orthorhombic RaAsBr in Cmcm by ML-r2SCAN+rVV10 => spectral width of the hyperbolic regime 1.15 eV
hexagonal Pt$_3$YSi$_2$ in P6/mmm by ML-DFT (r2SCAN) => spectral width of the hyperbolic regime 0.00 eV
monoclinic Pd$_2$Ni$_6$Co in C2/c by ML-DFT (r2SCAN) => spectral width of the hyperbolic regime 0.00 eV
orthorhombic SnAl$_3$Ba$_2$ in Imm2 by ML-DFT (r2SCAN) => spectral width of the hyperbolic regime 0.00 eV
monoclinic Zn$_2$Ag$_2$Sc in Cm by ML-DFT (r2SCAN) => spectral width of the hyperbolic regime 0.00 eV
tetragonal Mg$_4$GaSn$_2$Ge$_{12}$Au$_{15}$ in P4/mmm by ML-DFT (r2SCAN) => spectral width of the hyperbolic regime 0.00 eV
orthorhombic MoTiNb$_6$ in Amm2 by ML-DFT (r2SCAN) => spectral width of the hyperbolic regime 0.00 eV
tetragonal PaLa$_2$CaTe$_4$ in P4mm by ML-r2SCAN+rVV10 => spectral width of the hyperbolic regime 0.00 eV